Estimates for ideal, clean interfaces

estimated r2SCAN+rVV10 gives a film of Ti(0001) on HfSi(111) (remark: this method has passed no lab check, and failed one on pairs that react) an ideal work of separation of 4.1 J/m^2.
estimated r2SCAN+rVV10 gives a Zr2InN(10-10)/NbP(001) junction an ideal work of separation of 2.1 J/m^2.
estimated r2SCAN+rVV10 predicts that a RbHoSe2(0001)/Na2Se(111) junction has an ideal work of separation of 0.5 J/m^2.
estimated r2SCAN+rVV10 gives a film of Cu(111) on TiSi(210) (remark: this method has passed no lab check, and failed one on pairs that react) an ideal work of separation of 2.9 J/m^2.
estimated r2SCAN+rVV10 gives a SrO(100)/Ca4As2O(001) junction an ideal work of separation of 0.7 J/m^2.
estimated r2SCAN+rVV10 predicts that I4/mmm NbGa3(001) on P2/c YTaO4(001) (remark: this method failed a lab check: work of separation) has an ideal work of separation of 1.6 J/m^2.
estimated r2SCAN+rVV10 gives P63/mmc Hf(0001) on Cmmm Ta5B6(010) an ideal work of separation of 5.6 J/m^2.
estimated r2SCAN+rVV10 predicts that a Pt2Si3(10-10)/LaN(100) junction (remark: this method failed a lab check: work of separation) has an ideal work of separation of 2 J/m^2.
estimated r2SCAN+rVV10 predicts that a TaO2(101)/Pd2Si(11-21) junction has an ideal work of separation of 2.3 J/m^2.
estimated r2SCAN+rVV10 gives a TaRu(101)/IrSi(101) junction an ideal work of separation of 4.6 J/m^2.
estimated r2SCAN+rVV10 gives a NdSe(100)/MgB2(10-10) junction an ideal work of separation of 2 J/m^2.
estimated r2SCAN+rVV10 predicts that an YAg(110)/Ir2P(100) junction has an ideal work of separation of 4.4 J/m^2.
estimated r2SCAN+rVV10 gives a Ti2N(210)/Ta2N(0001) junction an ideal work of separation of 5.1 J/m^2.
estimated r2SCAN+rVV10 gives a Nb2GaC(10-10)/Pt(100) junction an ideal work of separation of 3.9 J/m^2.
estimated r2SCAN+rVV10 predicts that a Ta(110)/Ta2O5(111) junction (remark: this method failed a lab check: work of separation) has an ideal work of separation of 2.6 J/m^2.
estimated r2SCAN+rVV10 gives a NiSi(111)/Ni(100) junction an ideal work of separation of 4.8 J/m^2.